formula, space group, case, method, remark, result
ZnSe, P63mc, "(21-30) surface, from the bulk band edges", ML-HSE06, -, ionisation energy 6.3 eV
tellurium in palladium at 550 K, -, -, ML-r2SCAN, -, Gibbs free energy of grain boundary segregation -0.5 eV
"interface of In0.875Ga0.125As0.125P0.875 with Zn0.75Mg0.25S0.3125Te0.6875, coherently strained to (110)-oriented InP", -, -, ML-HSE06 + SOC, this method failed a lab check, valence band offset of In0.875Ga0.125As0.125P0.875 with respect to Zn0.75Mg0.25S0.3125Te0.6875 0.0 eV
monoclinic Mg2CaN2, C2/m, -, ML-r2SCAN, -, average electron effective mass 0.28 m0
hexagonal BeO (beryllium monoxide), P63mc, "F-on-O substitution, defect formation energy minimized over growth conditions", ML-r2SCAN with HSE06 band edges, further charges may be stable, formation energy ΔE_f with the Fermi level at the center of the bandgap 0.8 eV
P-3m1 CaMg2Bi2(0001)/Fm-3m SrTe(100) heterojunction, -, -, ML-r2SCAN+rVV10 with HSE06 band edges, -, valence band offset of CaMg2Bi2 with respect to SrTe 1.8 eV
F-43m AlAs(110)/P21/c LaTaO4(100), -, -, ML-r2SCAN+rVV10, this method failed a lab check, interface separation energy 1.2 J/m^2
"amorphous silicon aluminum oxynitride (Al/(Si+Al) = 0.22, N/(N+O) = 0.14)", -, -, ML-r2SCAN+rVV10, a learned potential made the glass, formation energy E_f -2.7 eV/atom
orthorhombic CaMgGe, Pnma, As-on-Ge substitution, ML-HSE06, further charges may be stable, (+1/0) level relative to the valence band maximum 0.3 eV
tetragonal CaSiP2, I-42d, carriers: electrons, "ML-HSE06 with spin-orbit coupling where it matters, over all directions", -, average electron effective mass 0.5 m0
NbB(010)–RuAl(110) interface, -, -, ML-r2SCAN+rVV10, this method failed a lab check, work of interfacial separation per unit area 4.5 J/m^2
MoO3(100)–Sb(0001) interface, -, -, ML-r2SCAN+rVV10 with HSE06 band edges, -, electron barrier height 0.4 eV
orthorhombic Zr2Ta3Ge4, Pnma, (001) slab, ML-r2SCAN, -, surface energy per unit area 1.9 J/m^2
Ni2RhSe6, C2/m, -, ML-HSE06, -, estimated band-gap energy 0.0 eV
monoclinic Sr2AlTaO6 (strontium aluminum tantalate), C2/m, -, ML-r2SCAN, -, m_h 1.8 m0
monoclinic FeSO4·Ag2O, C2/c, -, ML-HSE06, -, ε_∞ 3.5
Hf2TiO6, C2/c, (311) surface, ML-RPBE, -, H adsorption energy (RPBE) 0.4 eV
tetragonal SrPdWZn, I-4m2, -, ML-r2SCAN, -, unscreened plasma frequency 3.0 eV
amorphous Zn0.68Ga0.32O1.16, -, -, ML-r2SCAN, a learned potential made the glass, static k value 12
"interface of GaAs1−xSbx (x = 0.8125) with InxGa1−xP (x = 0.4375), coherently strained to (110)-oriented InP", -, -, ML-HSE06 + SOC, this method failed a lab check, valence band offset of GaAs0.1875Sb0.8125 with respect to In0.4375Ga0.5625P 1.0 eV
monoclinic Cd2Zn2TeSe3, C2, Y-on-Cd substitution, "an ML model of the study of a defect (r2SCAN+rVV10, against HSE06's band edges, with one trapped carrier's self-interaction removed)", further charges may be stable, "E_form (mid-gap Fermi level, growth conditions favoring the defect) 0.9 eV"
trigonal ScInW2O8, P-3m1, (10-12) slab, ML-r2SCAN+U, -, surface energy per unit area 0.3 J/m^2
tetragonal La3Pr2YB8, I41/a, -, ML-HSE06, 4f levels left out, estimated band-gap energy 0.0 eV
"Pm-3m ScF3(110)/Fd-3m Ge(100) heterojunction, fit 3", -, -, ML-r2SCAN+rVV10 with HSE06 band edges, -, valence band offset of ScF3 with respect to Ge -6.6 eV
Ta(110) on MgWO4(−111) (wolframite structure), -, -, ML-r2SCAN+rVV10 with HSE06 band edges, -, electron barrier height 0.7 eV
rhombohedral CuVSe2, R3m, "(11-20) slab, from the bulk band edges", ML-r2SCAN, -, ionisation energy 5.0 eV
CaO(110)–Ca(111) interface, -, -, ML-r2SCAN+rVV10, this method failed a lab check, work of interfacial separation per unit area 1.5 J/m^2
triclinic Sr4NbP4RuO18, P-1, -, ML-r2SCAN, -, average electron effective mass 22 m0
orthorhombic HoMgSe, Pnma, (011) slab, ML-r2SCAN, -, surface energy per unit area 0.7 J/m^2
rhombohedral Sc5Ti3N8, R-3m, (0001) slab, ML-r2SCAN+rVV10, -, surface energy per unit area 3.4 J/m^2
"amorphous silicon aluminum oxynitride (Al/(Si+Al) = 0.37, N/(N+O) = 0.6)", -, -, ML-r2SCAN+rVV10, a learned potential made the glass, density ρ 3.0 g/cm3
orthorhombic Sr2CaAlO4F, Fmmm, -, ML-r2SCAN, without LO-TO splitting, highest phonon wavenumber at q = 0 (without LO–TO splitting) 795 cm^-1